Surrogate-model predictions

At the ML-hybrid DFT (HSE06) level, a defect pair of P replacing N and a Fe interstitial (P_N–Feᵢ) in alpha-GaN (remark: shallow levels aren't counted) shows a transition level above valence band (+1/0) of 2.67 eV.

At the estimated hybrid DFT (HSE06) level, a defect pair of Li replacing Ga and Se replacing As (Li_Ga–Se_As) in zincblende GaAs (F-43m) (remark: shallow levels aren't counted) shows a transition level above valence band (0/-1) of 0.04 eV.

At the surrogate hybrid DFT (HSE06) level, P on O's site next to interstitial vanadium (V, which isn't a vacancy) in rutile SnO2 (P42/mnm) (remark: shallow levels aren't counted) shows a transition level above valence band (+1/0) of 2.69 eV.

At the ML-predicted hybrid DFT (HSE06) level, a defect pair of Br replacing O and Te replacing O (Br_O–Te_O) in monoclinic Ga₂O₃ (remark: shallow levels aren't counted) shows a transition level above valence band (+3/+1) of 1.39 eV.

According to ML-predicted hybrid DFT (HSE06), a defect pair of Mg replacing Al and Mo replacing Al (Mg_Al–Mo_Al) in theta-Al₂O₃ (remark: shallow levels aren't counted) has a transition level above valence band (+2/+1) of 1.43 eV.

According to ML-hybrid DFT (HSE06), a defect pair of substitutional Ge and a Cl interstitial (Ge_Si–Clᵢ) in diamond cubic Si (Fd-3m) (remark: shallow levels aren't counted) has a transition level above valence band (+1/0) of 1.07 eV.

At the surrogate hybrid DFT (HSE06) level, a defect pair of Ca replacing Si and a F interstitial (Ca_Si–Fᵢ) in α-quartz SiO₂ (remark: shallow levels aren't counted) shows a transition level above valence band (-2/-3) of 4.45 eV.

At the ML-predicted hybrid DFT (HSE06) level, a defect pair of B replacing Hf and Fe replacing Si (B_Hf–Fe_Si) in HfSiO₄ (I4₁/amd) (remark: shallow levels aren't counted) shows a transition level above valence band (-4/-5) of 7.24 eV.

According to surrogate hybrid DFT (HSE06), a defect pair of Ta replacing Al and a N self-interstitial (Ta_Al–Nᵢ) in wurtzite AlN (P6₃mc) (remark: shallow levels aren't counted) has a transition level above valence band (+1/-1) of 3.88 eV.

According to ML-predicted hybrid DFT (HSE06), a defect pair of I replacing F and a vacancy on the F sublattice (I_F–V_F) in fluorite CaF₂ (remark: shallow levels aren't counted) has a transition level above valence band (0/-1) of 8.52 eV.

At the ML-estimated hybrid DFT (HSE06) level, a defect pair of C replacing O and Mo replacing Zr (C_O–Mo_Zr) in m-ZrO₂ (remark: shallow levels aren't counted) shows a transition level above valence band (-2/-3) of 5.18 eV.

At the ML-predicted hybrid DFT (HSE06) level, F on O's site next to interstitial vanadium (V, which isn't a vacancy) in hexagonal La2O3 (P-3m1) (remark: shallow levels aren't counted) shows a transition level above valence band (-2/-3) of 5.3 eV.

At the ML-estimated hybrid DFT (HSE06) level, a defect pair of Ag replacing Si and In replacing C (Ag_Si–In_C) in 3C-SiC (remark: shallow levels aren't counted) shows a transition level above valence band (0/-1) of 1.36 eV.

According to estimated hybrid DFT (HSE06), a defect pair of W replacing Hf and a C interstitial (W_Hf–Cᵢ) in monoclinic HfO₂ (remark: shallow levels aren't counted) has a transition level above valence band (-1/-2) of 4.21 eV.

According to estimated hybrid DFT (HSE06), a defect pair of Sr replacing Ge and a Ni interstitial (Sr_Ge–Niᵢ) in quartz-type GeO₂ (remark: shallow levels aren't counted) has a transition level above valence band (+2/+1) of 0.7 eV.

According to estimated hybrid DFT (HSE06), a defect pair of Ca replacing Si and a Si-on-N antisite (Ca_Si–Si_N) in beta-Si₃N₄ (remark: shallow levels aren't counted) has a transition level above valence band (+1/0) of 2.64 eV.

According to ML-predicted hybrid DFT (HSE06), a defect pair of Ca replacing B and a vacancy on the B sublattice (Ca_B–V_B) in h-BN (P6₃/mmc) (remark: shallow levels aren't counted) has a transition level above valence band (-1/-2) of 3.94 eV.

According to ML-estimated hybrid DFT (HSE06), a defect pair of substitutional O and a Ni interstitial (O_C–Niᵢ) in cubic diamond (C) (remark: shallow levels aren't counted) has a transition level above valence band (0/-1) of 3.43 eV.

According to ML-estimated hybrid DFT (HSE06), a defect pair of Hf replacing Y and Na replacing Y (Hf_Y–Na_Y) in C-type Y₂O₃ (remark: shallow levels aren't counted) has a transition level above valence band (-1/-2) of 5.62 eV.

According to surrogate hybrid DFT (HSE06), Ca on Al's site next to N on O's site in rhombohedral LaAlO3 (R-3c) (remark: shallow levels aren't counted) has a transition level above valence band (+2/0) of 1.55 eV.

At the ML-hybrid DFT (HSE06) level, a defect pair of F replacing S and N replacing S (F_S–N_S) in 2H-WS₂ (P6₃/mmc) (remark: shallow levels aren't counted) shows a transition level above valence band (0/-1) of 1.26 eV.

According to surrogate hybrid DFT (HSE06), a defect pair of S replacing O and a Cu interstitial (S_O–Cuᵢ) in MgO (Fm-3m) (remark: shallow levels aren't counted) has a transition level above valence band (+1/-1) of 5.75 eV.

At the ML-hybrid DFT (HSE06) level, a defect pair of C replacing O and Na replacing Zn (C_O–Na_Zn) in wurtzite ZnO (remark: shallow levels aren't counted) shows a transition level above valence band (+3/+1) of 1.02 eV.

At the ML-estimated hybrid DFT (HSE06) level, a defect pair of Ca replacing Hf and La replacing Hf (Ca_Hf–La_Hf) in HfZrO₄ (Pc) (alloy with ordered site occupancy) (remark: shallow levels aren't counted) shows a transition level above valence band (0/-1) of 0.94 eV.